# Properties predicted by machine learning for materials that may not exist (not first-principles results)

monoclinic NiSe₆F₂ [No. 12] was studied in ML-r²SCAN+U+rVV10, where its volume equals 21 Å³/atom.
Within ML-r2SCAN, hexagonal Mn₃Sc₂N₆ [No. 193] is found to have a volume of 10.2 Å³/atom.
Within ML-r²SCAN+rVV10, monoclinic ordered Ca₁.₅Sr₀.₅Cu [No. 12] is found to have a volume of 32 Å³/atom.
Within ML-r²SCAN+rVV10, rhombohedral GaSc₂S [No. 166] is found to have a volume of 19 Å³/atom.
orthorhombic In₇Ru₅ [No. 65] was studied in ML-r²SCAN+rVV10, where its volume equals 18 Å³/atom.
CsMn2V2O7Cl [Pma2] was studied in ML-r²SCAN+U, where its volume equals 17 Å³/atom.
ZrCl4 [P2/c] was studied in ML-r²SCAN+rVV10, where its volume equals 27 Å³/atom.
Within ML-r2SCAN, Zn12P7MoO32 [P1] is found to have a volume of 12 Å³/atom.